Approximate values: calculated results with some random noise added.

As for the chlorine interstitial defect at the interface formed by Si0.75Ge0.25 on the (001) face of silicon (1.69·10¹⁴ at./cm²) (remark: the alloy is an ordered stand-in), the energy change on moving the impurity from bulk silicon to the interface with approximate r²SCAN comes out at about -0.07 eV.
Within approximate PBE0, the binding energy (La(Hf)[0] + W(Hf)[2+] -> (La(Hf)-W(Hf))[2+], > 0 is attractive) for a tungsten–lanthanum defect pair (W(Hf)–La(Hf)) in monoclinic hafnium oxide comes to about 0.3 eV.
With approximate r²SCAN, the (0/-) level relative to the valence band maximum for a zinc–nitrogen defect pair (Zn(Si)–N(Si)) in diamond cubic silicon (Fd-3m) is 0.30 eV.
The approximate HSE number for the segregation energy from bulk InP of substitutional O on the As or P site at the In0.5Al0.5As/InP(001) heterointerface (1.43·10¹⁴ at./cm²) is -0.3 eV.
As for Zr migration by the vacancy mechanism in TiO2 (I41/amd, anatase, on Ti's site, paired with a vacancy of Ti, charge -4) (remark: The r2SCAN search in 96 sites also met a path whose top is at only about 2.0 eV), the peak energy of the highest guest-atom jump with approximate r²SCAN comes out at 1.76 eV.
